Machine-learning estimates, not calculations

4H-SiC, complex of a gold atom occupying a silicon site and an extra, interstitial chlorine atom / surrogate HSE06 / association energy for Au_Si(-3) + Cl_i(+1) → Au_Si–Cl_i(-2): 2.45 eV
alpha-Al2O3, one Zr atom in place of a host Al atom paired with K on the Al sublattice at nearest-neighbour distance / ML-HSE06 / binding energy for K_Al(+1) + Zr_Al(+1) → K_Al–Zr_Al(+2): 0.26 eV
o-HfO2 [Pca21], Te on O's site next to interstitial Cu / estimated HSE06 / fixed-charge binding energy (q = +4): -0.17 eV
monoclinic ZrO2 [P21/c], first-neighbour pair formed by the As_O substitutional defect and one O atom in an interstitial position / ML-estimated HSE06 / reaction energy gain for As_O(-1) + O_i(0) → As_O–O_i(-1): 1.74 eV